Estimates only: a machine-learned model predicted what each named method would give, and no value below is a calculation or measurement. Some random noise has been added.

Density functional theory with ML-HSE06 hybrid DFT puts the pairing energy for neutral pair from neutral constituents (> 0 is attractive) for hydrogen at an interstitial site paired with sulfur at an interstitial site in 4H-SiC at 2.5 eV.
For the relaxed film-substrate work of separation of Al2SiO5(101) coated with platinum(111), with 9.3e14 atoms/cm² of S at the boundary (remark: not checked against measurements), ML-r2SCAN meta-GGA yields 0.10 J m-2.
In the case of C on Al's site next to Ga on Al's site in α-Al2O3 (R-3c), the E_b (isolated defects minus complex) for neutral defects from ML-HSE06 hybrid DFT is 1.2 eV.
ML-HSE06 hybrid DFT | the tantalum–copper complex (Ta_i–Cu_Al) in theta-Al2O3 | association energy (neutral defects, positive = bound) | about 7.4 eV
At the ML-r2SCAN+rVV10 level, the relaxed separation work for the lead(111)-on-B-ended tantalum diboride (0001) interface carrying 8.1e14 H atoms per square centimetre (remark: this method has passed no lab check, and failed one on pairs that react) is 0.57 J m-2.
With exchange and correlation described by ML-HSE06 hybrid DFT, the pair binding energy (energy released on pairing) for neutral defects for a pair made of a substitutional Si impurity at the Te site and a H interstitial defect in zinc-blende CdTe (F-43m, no. 216) is 2.36 eV.
Entry for one Sc atom in an interstitial position at an interface site in the ruthenium/SiGe(001) stack (remark: an idealized interface): ML-r2SCAN meta-GGA energy of segregation (dopant at the optimal interface site minus dopant in the semiconductor) = about -2.26 eV.
For a hydrogen–carbon defect pair (H_F–C_F) in cubic CaF₂, the binding energy (positive if they attract) (between neutral defects) expected from ML-HSE06 hybrid DFT is 1.2 eV.
For a cluster of one C and three Ge substituted next to a vacancy in silicon, we find the ML-HSE06 hybrid DFT overall cluster binding energy (all species neutral, positive when more stable than the fully separated parts) to be 1.7 eV.
ML-HSE06 hybrid DFT puts the binding energy (positive if they attract) (between neutral defects) for the complex formed by a chromium interstitial and manganese at the gallium position in zinc-blende gallium antimonide (F$\bar{4}$3m) at about 2.33 eV.
The predicted pair binding energy for the 1NN complex of a single H adatom with the Te monovacancy in monolayer molybdenum ditelluride (remark: all defects neutral), using ML-HSE06 hybrid DFT, is 2.0 eV.
Here the binding energy E_b (neutral pair from neutral constituents, energy cost of separating the pair) for a silicon-for-tungsten substitution complexed with a niobium-for-tungsten substitution (Si_W–Nb_W) in 2H-WSe₂ is given by ML-HSE06 hybrid DFT as 0.0 eV.
Entry for the interface between aluminum(111) and zirconium monosilicide (210) containing O at 7.3 atoms per nm² (remark: not checked against measurements): ML-r2SCAN meta-GGA interfacial work of separation = 1.0 J m-2.
ML-HSE06 hybrid DFT predicts the pair stabilization energy (energy saved by combining two neutral defects into a neutral complex) for monolayer molybdenum disulfide containing Br at a site normally held by S and an adsorbed H atom as nearest neighbours to be about 0.8 eV.
For a defect pair of aluminum on the gallium site and cadmium on the gallium site in zinc-blende gallium monoarsenide, ML-HSE06 hybrid DFT gives the binding energy of the complex (energy released on pairing) for neutral defects as 0.8 eV.
